Machine-learning estimates, not calculations

estimated r2SCAN+rVV10 run on Im-3m Fe(110) on Fm-3m HfC(100) finished: ideal work of separation = 3.02 J m-2
estimated r2SCAN+rVV10 run on Ba₃SnO (100) on top of Al (111) finished: ideal work of separation = 1.35 J m-2
estimated r2SCAN+rVV10 run on F-43m NbRuSb(100) on F-43m GaSb(100) finished: ideal work of separation = 2.13 J m-2
estimated r2SCAN+rVV10 run on Ru (0001) on top of Ti₅Al₂C₃ (0001) finished: ideal work of separation = 5.5 J m-2
estimated r2SCAN+rVV10 run on NbSe₃ (101̄) on top of tetragonal ZrO₂ (100) (remark: this method failed a lab check: work of separation) finished: ideal work of separation = 0.4 J m-2
estimated r2SCAN+rVV10 run on TaN (101̄0) [P6̄m2] on top of ScTe (101̄1) finished: ideal work of separation = 1.71 J m-2
estimated r2SCAN+rVV10 run on Ir (100) on top of Ac (111) finished: ideal work of separation = 4.41 J m-2
estimated r2SCAN+rVV10 run on Pm-3m YZn(110) on Cmc21 Sr2Nb2O7(010) (remark: this method failed a lab check: work of separation) finished: ideal work of separation = 1.68 J m-2
estimated r2SCAN+rVV10 run on Pbam Ti9Se2(100) on Fm-3m NbN(100) finished: ideal work of separation = 3.76 J m-2
estimated r2SCAN+rVV10 run on Nb₂AlC (101̄0) on top of Pd (100) finished: ideal work of separation = 3.55 J m-2
estimated r2SCAN+rVV10 run on V₃S (100) on top of Cu (100) finished: ideal work of separation = 2.81 J m-2
estimated r2SCAN+rVV10 run on MoN (101̄0) on top of ZrH₂ (101) finished: ideal work of separation = 2.86 J m-2
estimated r2SCAN+rVV10 run on NiAl(110) on ZnF2(100) (rutile structure) (remark: this method has passed no lab check, and failed one on pairs that react) finished: ideal work of separation = 0.77 J m-2
estimated r2SCAN+rVV10 run on Tc (0001) on top of CuInSe₂ (101) (remark: this method failed a lab check: work of separation) finished: ideal work of separation = 2.13 J m-2
estimated r2SCAN+rVV10 run on LiI (100) on top of CdP₂ (100) finished: ideal work of separation = 0.35 J m-2
estimated r2SCAN+rVV10 run on RbF (100) on top of LaLuO₃ (100) finished: ideal work of separation = 0.63 J m-2